Estimates for ideal, clean interfaces

1. rhombohedral CaSnO₃ (01-12)/tetragonal CuGaS₂ (101) stack: ML-r²SCAN+rVV10 work of interfacial separation 1.1 J m⁻²
2. Pm-3m Sr3BiN(110) on R-3m RbPrSe2(10-14): ML-r²SCAN+rVV10 work of interfacial separation 0.7 J m⁻²
3. hexagonal AuSn (0001)/tetragonal Ba₄Sb₂O (001) stack: ML-r²SCAN+rVV10 (remark: this method failed a lab check: work of separation) work of interfacial separation 1.5 J m⁻²
4. tetragonal ZnF₂ (100)/orthorhombic KO (110) stack: ML-r²SCAN+rVV10 work of interfacial separation 1.2 J m⁻²
5. hexagonal Mg (10-10)/hexagonal Er (0001) stack: ML-r²SCAN+rVV10 work of interfacial separation 1.9 J m⁻²
6. orthorhombic Sr₂Ge (010)/cubic Li₂Te (111) stack: ML-r²SCAN+rVV10 work of interfacial separation 0.7 J m⁻²
7. Fm-3m Ir(111) on R-3m MgCN2(11-20): ML-r²SCAN+rVV10 (remark: this method failed a lab check: work of separation) work of interfacial separation 1.2 J m⁻²
8. Fm-3m NaCl(100) on Fd-3m ZnFe2O4(100): ML-r²SCAN+rVV10 work of interfacial separation 0.6 J m⁻²
9. cubic LaMg₃ (111)/hexagonal Os (0001) stack: ML-r²SCAN+rVV10 work of interfacial separation 3.5 J m⁻²
10. hexagonal NbN (10-12)/cubic ZnSe₂ (100) stack: ML-r²SCAN+rVV10 (remark: this method failed a lab check: work of separation) work of interfacial separation 3.3 J m⁻²
11. P42/n Nb3Si(100) on Pm-3m PdCu3(100): ML-r²SCAN+rVV10 work of interfacial separation 3.7 J m⁻²
12. tetragonal AlInAs₂ (100) [zincblende (110)]/cubic NbRuSb (100) stack: ML-r²SCAN+rVV10 work of interfacial separation 1.5 J m⁻²
13. cubic NdPt₂ (110)/orthorhombic Pd₃B (001) stack: ML-r²SCAN+rVV10 work of interfacial separation 3.2 J m⁻²
14. tetragonal HfGeO₄ (112)/tetragonal ScVO₄ (100) stack: ML-r²SCAN+rVV10 work of interfacial separation 1.8 J m⁻²
15. trigonal Ta₂C (01-11)/orthorhombic YScO₃ (100) stack: ML-r²SCAN+rVV10 (remark: this method failed a lab check: work of separation) work of interfacial separation 2 J m⁻²
16. cubic Sc₃InN (110)/tetragonal TlInSe₂ (110) stack: ML-r²SCAN+rVV10 (remark: this method failed a lab check: work of separation) work of interfacial separation 2.1 J m⁻²
17. cubic LuMg (110)/hexagonal WC (10-10) stack: ML-r²SCAN+rVV10 work of interfacial separation 4.1 J m⁻²
18. Im-3m Mo(110) on R-3 In6WO12(12-3-1): ML-r²SCAN+rVV10 (remark: this method failed a lab check: work of separation) work of interfacial separation 2.9 J m⁻²
19. R-3c NdAlO3(10-14) on Fddd Sc2S3(001): ML-r²SCAN+rVV10 work of interfacial separation 1 J m⁻²
20. Pm-3m RbAu(110) on F-43m GaN(110): ML-r²SCAN+rVV10 work of interfacial separation 0.8 J m⁻²
21. P63/mmc Mg(0001) on Pm-3m ThRh3(100): ML-r²SCAN+rVV10 work of interfacial separation 4.1 J m⁻²
22. hexagonal VB₂ (10-12)/orthorhombic SrHfO₃ (010) stack: ML-r²SCAN+rVV10 (remark: this method failed a lab check: work of separation) work of interfacial separation 2.6 J m⁻²
23. Pnma Ni2Ge(001) on P63/mmc V2GaC(0001): ML-r²SCAN+rVV10 work of interfacial separation 4.9 J m⁻²
24. orthorhombic TaB (010)/trigonal SrMg₂Sb₂ (10-11) stack: ML-r²SCAN+rVV10 (remark: this method failed a lab check: work of separation) work of interfacial separation 1.9 J m⁻²